* V2FeNi3 (Cmmm): ML-r2SCAN average elastic wave velocity vm 3.70 km/s
* HfRuIrBi (F-43m): ML-r2SCAN average elastic wave velocity vm 2.05 km/s
* Mg5Cr2 (P63/mmc): ML-r2SCAN average elastic wave velocity vm 3.85 km/s
* Ba3PbRuO7 (I4mm): ML-r2SCAN average elastic wave velocity vm 3.03 km/s
* La3ZnIn3Cu5Rh3 (P4): ML-r2SCAN average elastic wave velocity vm 1.90 km/s
* TiOsNiIn (F-43m): ML-r2SCAN average elastic wave velocity vm 2.55 km/s
* Ti12Mn4Nb6AlSn3 (P63/mmc): ML-r2SCAN average elastic wave velocity vm 3.57 km/s
* CeCuGe (P63/mmc): ML-r2SCAN average elastic wave velocity vm 2.99 km/s